# Neural-network predictions for known or invented materials

[ML-DFT (r2SCAN)] amorphous Lu25Si40Cu35 (remark: a learned potential made the glass): mass per unit volume = 7.91 g/cm^3